Task: estimate the ML-r2SCAN result for the (131) surface of LaPtBi2 (space group Cmmm).
Answer: adsorption energy of CO by r2SCAN -1.15 eV

Q: What does ML-r2SCAN give for Y₆Ir₂Ge (space group Immm, #71)?
A: The shear modulus is 31.6 GPa.

Q: What does ML-r²SCAN with HSE06's shift give for amorphous Ge30S35Te32Se3 (remark: a learned potential made the glass; this method failed a lab check)?
A: The predicted Tauc gap is 0.97 eV.

Q: What does ML-r²SCAN with hybrid band edges give for the interface between a-Zn₀.₉Hf₀.₁O₁.₁ and Si (remark: a learned potential made the glass; this method failed a lab check)?
A: The electron barrier is -0.67 eV.